A fitted model's guesses for materials that may not exist

ML-HSE06 run on Ba15Pd4Ti12GeO48 (Cm) finished: estimated band gap including spin-orbit coupling = 2.4 eV
ML-HSE06 run on Ni₄Si₄As₄GeS₃ (Pm) finished: estimated band gap including spin-orbit coupling = 0.1 eV